Machine-learning estimates, not calculations

crystal	functional	remark	W_sep [J/m^2]
P6/mmm LaCu2(0001) on R-3m NaN3(01-12)	ML-predicted r2SCAN+rVV10	this method failed a lab check: work of separation	0.7